Estimates, from a fitted model

ML-estimated heat of formation [eV atom⁻¹]:
Sr<sub>3</sub>Bi<sub>2</sub>Sb<sub>2</sub>H<sub>3</sub>F<sub>19</sub> -2.7
MgNi<sub>13</sub> -0.06
Yb<sub>2</sub>Si<sub>3</sub> (space group I-43d) -0.63
NaBCl<sub>4</sub> -1.5
Li3ScGa6 -0.42
Sc<sub>3</sub>Pd<sub>11</sub> -0.76
FeBrO -1.3
TiCu2Sn (space group Fm-3m) -0.24